Estimated by a model fitted to DFT

polar orthorhombic hafnium(IV) oxide (space group Pca21, No. 29), Sn-Cu pair (SnHf–CuHf) by estimated hybrid DFT (HSE06) -> pair binding energy (Cu_Hf (q = -1) + Sn_Hf (q = 0) → (Cu_Hf-Sn_Hf) (q = -1), positive if bound) 0.35 eV
hafnium zirconate (space group Pc, No. 7), La-C pair (LaZr–CHf), long-range-ordered alloy by surrogate hybrid DFT (HSE06) -> pair binding energy (C_Hf (q = +1) + La_Zr (q = -1) → (C_Hf-La_Zr) (q = 0), positive if bound) 1.12 eV
α-quartz silicon(IV) oxide, Li-Al pair (Li_i–Al_Si) by ML-hybrid DFT (HSE06) -> pair binding energy (p-type limit, EF = Ev, positive if bound) 0.09 eV
InGaZnO4 (space group P2/m), Cd on Ga's site next to Li on Zn's site, an ordered alloy by ML-predicted hybrid DFT (HSE06) -> pair binding energy (Cd_Ga (q = 0) + Li_Zn (q = +1) → (Cd_Ga-Li_Zn) (q = +1), positive if bound) 0.41 eV
2H-aluminium nitride, Si-Ga pair (SiAl–GaN) by surrogate hybrid DFT (HSE06) -> pair binding energy (Ga_N (q = -1) + Si_Al (q = +1) → (Ga_N-Si_Al) (q = 0), positive if bound) 1.45 eV
zircon (ZrSiO4), vacancy-As pair (VO–AsO) by surrogate hybrid DFT (HSE06) -> pair binding energy (As_O (q = -1) + V_O (q = -2) → (As_O-V_O) (q = -3), positive if bound) 0.46 eV
alpha-aluminum(III) oxide (space group R-3c, No. 167), Cr-Sn pair (Cr_i–Sn_Al) by estimated hybrid DFT (HSE06) -> pair binding energy (Sn_Al (q = -1) + Cr_i (q = -1) → (Sn_Al-Cr_i) (q = -2), positive if bound) 0.71 eV
wurtzite gallium mononitride, Sc-Ba pair (ScGa–BaGa) by estimated hybrid DFT (HSE06) -> pair binding energy (p-type limit, EF = Ev, positive if bound) 0.18 eV
ZB indium monophosphide, Cl-Mn pair (Cl_i–Mn_In) by ML-hybrid DFT (HSE06) -> pair binding energy (neutral pair from neutral constituents, positive if bound) 1.43 eV
zinc-blende cadmium(II) telluride, vacancy-Y pair (VCd–YCd) by surrogate hybrid DFT (HSE06) -> pair binding energy (Y_Cd (q = +1) + V_Cd (q = -2) → (Y_Cd-V_Cd) (q = -1), positive if bound) 0.68 eV
h-BN (space group P63/mmc), O on N's site next to interstitial Mn by ML-estimated hybrid DFT (HSE06) -> pair binding energy (EF = Ev + Eg/2, positive if bound) -0.59 eV
α-quartz germanium(IV) oxide (space group P3121, No. 152), Hf-Cu pair (HfGe–CuGe) by estimated hybrid DFT (HSE06) -> pair binding energy (Cu_Ge (q = -3) + Hf_Ge (q = 0) → (Cu_Ge-Hf_Ge) (q = -3), positive if bound) 0.36 eV
2H-WSe2 (space group P63/mmc), Ge on W's site next to interstitial F by ML-predicted hybrid DFT (HSE06) -> pair binding energy (Ge_W (q = -2) + F_i (q = -1) → (Ge_W-F_i) (q = -3), positive if bound) -0.76 eV
disilicon dinitride oxide (space group Cmc21, No. 36), Ga-F pair (GaN–FN) by surrogate hybrid DFT (HSE06) -> pair binding energy (F_N (q = 0) + Ga_N (q = 0) → (F_N-Ga_N) (q = 0), positive if bound) 1.37 eV
2H-tungsten(IV) sulfide (space group P63/mmc, No. 194), Sc-Na pair (ScW–NaW) by estimated hybrid DFT (HSE06) -> pair binding energy (n-type limit, EF = Ec, positive if bound) -1.61 eV
4H-carborundum (space group P63mc, No. 186), O-Cl pair (OC–ClC) by ML-estimated hybrid DFT (HSE06) -> pair binding energy (neutral pair from neutral constituents, positive if bound) 1.25 eV